Calculated results with some random noise added

monoclinic ZrO2 (P21/c), La on Zr's site next to Sr on Zr's site; approximate HSE06 hybrid DFT (remark: the host may rearrange around La_Zr–Sr_Zr(-1)); (−3/−1) charge transition level above the VBM 1.66 eV